Approximate values from a learned model (not simulated directly).

| formula | symmetry | system | functional | remark | result |
|---|---|---|---|---|---|
| orthorhombic Rb3In4SiSnS9 | C222_1, orthorhombic | - | ML-r2SCAN+rVV10 | - | mean electron mass 0.81 m_e |
| HfGa2Sn2Ge2Ir4 | P4/nmm | neutral Ge vacancy, Ge-rich | ML-r²SCAN | - | defect formation energy 1.50 eV |
| largely disordered PbY on zirconia, with 4.5 interfacial O atoms per nm² | - | - | ML-r²SCAN | a learned potential made the glass | unrelaxed work of separation 3.93 J/m² |
| TlRh(SO4)2 | P-3m1 | - | ML-r²SCAN | - | shear modulus 26.7 GPa |
| PtCoO2/silicon(111), with segregated Pt | - | - | ML-r²SCAN | - | interface energy -4.29 J/m² |
| tetragonal CaHfCu2(112) | P4/mmm, tetragonal | - | ML-r²SCAN | - | surface energy 1.22 J/m2 |
| Mn2TcGa | Cmcm | (110) surface | ML-r²SCAN | - | adsorption energy of OH by r2SCAN -0.76 eV |
| Y4ScBi3Te12 | Cmcm | - | ML-r2SCAN+rVV10 | - | energy of formation -1.07 eV/atom |
| Ge2MoSi2 | P4/mbm | - | ML-r2SCAN, quasi-harmonic to first order | - | mean linear thermal expansion at 300 K by r2SCAN 8.2 10⁻⁶/K |
| orthorhombic BaNb2MoO6 | Cmcm, orthorhombic | neutral point defect V_O, O-rich | ML-r²SCAN | - | defect formation energy 5.43 eV |
| interface of β-AlGaO3 with β-In0.25Ga1.75O3, (−201) orientation, at the in-plane lattice constant of β-AlIn0.25Ga0.75O3 | - | - | an ML model of a dielectric-dependent hybrid+SOC | this method failed a lab check | electron barrier from the first layer into the second -0.90 eV |
| P63mc BeO(11-20) on I-42d CuGaTe2(110) | - | - | ML-r2SCAN+rVV10 with HSE06 band edges | - | valence offset (film less substrate) -3.89 eV |